Neural-network predictions (not simulated directly).

[ML-r2SCAN+rVV10 with HSE06 band edges] ScAs(100) on a MgO(100) substrate (remark: this method failed a lab check): electron barrier = 3.49 eV
[ML-r2SCAN with HSE06 band edges] monoclinic ClF·HF (space group P2_1/m), F_i, optimal growth conditions for forming the defect (remark: further charges may be stable): formation energy with Fermi level in mid gap = 0.79 eV
[ML-r2SCAN meta-GGA] tetragonal YZr4Cu5 (space group P4/mmm): formation energy = -0.14 eV/atom
[ML-r2SCAN+rVV10 with HSE06 band edges] Hf(10-10)/single-layer MoSi2N4 junction (remark: this method failed a lab check): electron barrier = -0.05 eV
[ML-r2SCAN with hybrid band edges] amorphous Al0.7Tb0.3O0.91N0.39/GaN interface (remark: a learned potential made the glass; this method failed a lab check; 4f levels left out): electron barrier = 1.59 eV
[ML-r2SCAN meta-GGA] trigonal CsPbSi2O4Br (space group P-3m1): bulk modulus = 28.1 GPa
[ML-r2SCAN meta-GGA] rhombohedral HfTaMo2C4 (space group R-3m): estimated band gap = 0.00 eV
[ML-r2SCAN+U and PBEsol+U] triclinic CeSrS3 (space group P1): static dielectric constant = 21.5
[ML-r2SCAN meta-GGA] glassy Ta2O5–TeO2–Al2O3 (45.8 mol% Ta2O5, 47.3 mol% TeO2, 6.9 mol% Al2O3) (remark: a learned potential made the glass): static dielectric constant = 17.8
[ML-r2SCAN+rVV10] glassy SiO2-GeO2 (molar ratio 87:13) (remark: a learned potential made the glass): Young's modulus = 65 GPa
[ML-r2SCAN+rVV10 with HSE06 band edges] Pt(111)/Ca-terminated CaZrO3(010) (orthorhombic perovskite type): electron barrier = 2.66 eV
[ML-r2SCAN with hybrid band edges] amorphous Si0.9Zn0.1O1.9/Ge7Sn interface (remark: a learned potential made the glass; this method failed a lab check): electron barrier = 4.13 eV
[ML-r2SCAN+U+rVV10] triclinic AlTeBr7 (space group P1): hole mass = 4.5 m_e
[ML-HSE06 hybrid DFT] triclinic Sr2Ti3Ge2MoO14 (space group P-1): estimated band gap = 1.85 eV
[ML-r2SCAN meta-GGA] monoclinic KSr3LaW3O14 (space group C2/c): electronic permittivity = 3.90
[ML-r2SCAN+rVV10] monoclinic SnSi23S48(1 3 -1) surface (space group C2): surface energy = 0.28 J/m2
[ML-r2SCAN+rVV10] CaI2(0001) grown on Te(10-10) (remark: this method failed a lab check): work of separation = 0.19 J/m²
[ML-r2SCAN meta-GGA] orthorhombic YZnSi4(0 1 0) surface (space group Cmcm): work function = 4.48 eV
[ML-r2SCAN+rVV10] Y2GeO5(20-1) grown on CsCl(110) (remark: this method failed a lab check): work of separation = 0.59 J/m²
[ML-r2SCAN meta-GGA] monoclinic AuCoSe2Te2 (space group P2_1/c): shear modulus = 32.4 GPa
[ML-r2SCAN+rVV10 with HSE06 band edges] NbAs(101) on an InSb(110) substrate, coincidence cell 2 (remark: this method failed a lab check): electron barrier = -0.22 eV
[an ML model of the study of adsorption in HSE06 (starting from r2SCAN's structures)] tetragonal La14ScMg(1 1 3) surface (space group P4/mmm): adsorption energy of H by HSE06 = -1.00 eV
[ML-r2SCAN+rVV10 with HSE06 band edges] TiN(100) on a CdP2(010) substrate (remark: this method failed a lab check): electron barrier = 1.04 eV
[ML-r2SCAN+rVV10] TiTe2/single-layer α-In2Se3 (octahedral In down) junction: unrelaxed work of separation = 0.26 J/m²
[ML-r2SCAN+rVV10 with HSE06 band edges] ThNi2(0001) on an Ar(110) substrate (remark: this method failed a lab check): electron barrier = 3.80 eV
[ML-HSE06 hybrid DFT] cubic Y3AlGa8O18 (space group Ia-3d), neutral V_O, in the oxygen-rich limit: formation energy = 4.84 eV
[ML-r2SCAN+rVV10 with HSE06 band edges] Co(0001) on KCl(110) (rock salt structure): electron barrier = 2.51 eV
[ML-r2SCAN meta-GGA] tetragonal ScCoIrSi2(0 0 1) surface (space group I-4m2): surface energy = 1.84 J/m2
[an ML model of a dielectric-dependent hybrid + spin-orbit coupling] BaTi0.5Ge0.5O3/LaGaO3 interface grown on NdGaO3(001) (remark: this method failed a lab check): electron barrier from the first layer into the second = 1.16 eV
[ML-r2SCAN meta-GGA] glassy S58Sb32Se10 (remark: a learned potential made the glass): static dielectric constant = 18.7
[ML-HSE06 hybrid DFT] V2MoWO11 (space group Cm): estimated band gap = 2.58 eV
[ML-r2SCAN+rVV10] tetragonal Ca7Al18Ni4PIr (space group P4/mmm): bulk modulus = 75 GPa